# Properties predicted by machine learning (not first-principles results)

ML-r2SCAN predicts that NaBiTe2 in #166 has a high-frequency dielectric constant of 12.1.
ML-r2SCAN gives Fr4TePdSe4 in #1 a clamped-ion permittivity ε_∞ computed with the r2SCAN functional of 5.06.
ML-HSE06, on the structure from r²SCAN+U+rVV10 gives V3BiS6 in #146 a high-frequency dielectric constant of 12.8.
ML-HSE06 predicts that Ba3Bi2TeO9 in #165 has a high-frequency dielectric constant of 4.73.
ML-r2SCAN gives NdOF in #166 a high-frequency dielectric constant of 3.39.
ML-r2SCAN predicts that ZrSi2N4 in #55 has a clamped-ion permittivity ε_∞ computed with the r2SCAN functional of 6.20.
ML-r²SCAN and HSE06 gives Y3MnAlS7 in #173 a high-frequency dielectric constant of 6.18.
ML-r2SCAN gives NaGe2N3 in #36 a high-frequency dielectric constant of 4.62.